Estimates, from a fitted model

# ML-estimated melting point T_m [K]; ML-estimated formation enthalpy [eV/atom]
FeMn 1645 -0.03
Sc4Cs6GeCl20 997 -2.3
Mn17Si31 1528 -0.28
Cu2Fe3Hf3Cl19N 749 -1.5
Ge2Os 1553 -0.10
Mg3Li18BBr27 691 -1.7
SnBeLi2S4 1222 -1.1
YbHf2 1739 -0.08
Nb0.71Ho0.29 1792 -0.01
Cu2Dy2O5 1975 -2.5
Tl2SiSb2S6 809 -0.48
Sc2Se3 1813 -1.9
In2La 1544 -0.58
SCl4 254 -0.30
Bi2Te2Se8SO2F12 550 -1.4
GaNaK2F6 1237 -3.1